ZnSeF (C2); ML-r2SCAN; isochoric specific heat at 298 K 0.418 J/(g K)
RbKTeO4 (Ama2); ML-r2SCAN; isochoric specific heat at 298 K 0.454 J/(g K)
germanium monosulfide (P6_3/mmc); ML-r2SCAN; isochoric specific heat at 298 K 0.448 J/(g K)
yttrium gold arsenide Y3Au3As4 (I-43d); ML-r2SCAN; isochoric specific heat at 298 K 0.207 J/(g K)
Na-Au-Ga compound NaAuGa2 (P4/mmm); ML-r2SCAN; isochoric specific heat at 298 K 0.269 J/(g K)
LaCoGa5 (P4/mmm); ML-r2SCAN; isochoric specific heat at 298 K 0.305 J/(g K)
Y2Cr3GaPt16Rh6O8 (P1); ML-r2SCAN; isochoric specific heat at 298 K 0.189 J/(g K)
Zr3SiO8 (I-42m); ML-r2SCAN; isochoric specific heat at 298 K 0.491 J/(g K)
Ca-Cu-Ti compound CaCuTi (Pnma); ML-r2SCAN; isochoric specific heat at 298 K 0.473 J/(g K)
strontium aluminum iridium oxide Sr6AlIr2O12 (C2/m); ML-r2SCAN; isochoric specific heat at 298 K 0.379 J/(g K)
BaMn2NiN2O12 (Cc); ML-r2SCAN+U; isochoric specific heat at 298 K 0.560 J/(g K)
zinc zirconium oxide Zn2ZrO4 (P4_322); ML-r2SCAN; isochoric specific heat at 298 K 0.489 J/(g K)